Estimates, from a fitted model

Columns: ML-estimated enthalpy of formation [eV atom⁻¹]; ML-estimated compression modulus [gigapascals]; ML-estimated Debye characteristic temperature [K]; ML-estimated melting point [K]
Nb8W: -0.03, 184, 267, 2600
Sc4CoSi2S8F7: -2.5, 48.5, 348, 1300
TeBr2: -0.32, 13.2, 125, 490
BaNi2: -0.06, 60, 177, 1200
Li7Ga2F13: -3.2, 57, 493, 980
K3PW3O13: -2.4, 58, 300, 1100
Cd2C: 0.58, 94, 291, 960
orthorhombic IrN (Cmcm): 0.21, 332, 392, 1800
SnOs: 0.06, 151, 257, 1900
FBe22: -0.15, 117, 1218, 1700
cubic La2Zr2S7 (Fd-3m): -2.2, 79, 305, 1800
TaTi: -0.02, 138, 188, 2100
H3AlN2: -0.64, 29.5, 549, 730
YNiGa3: -0.63, 96, 333, 1200
Hg2H2CO5: -0.9, 48.6, 202, 690
ZrBa: 0.08, 22.6, 147, 1200
Cs3Ga1.1Bi0.9Br9: -1.5, 13.0, 122, 810
FI: -0.9, 11.7, 138, 350
Li0.93In1.07: -0.28, 38.7, 238, 860
CeGeO4: -2.8, 171, 438, 1800
Ag4Pb6O2: -0.24, 53, 126, 700
InFe0.92Cr0.08O3: -1.8, 189, 482, 1800
orthorhombic PtBr4 (Pbca): -0.35, 15.5, 125, 490
Ag3Ge: 0.03, 98, 223, 920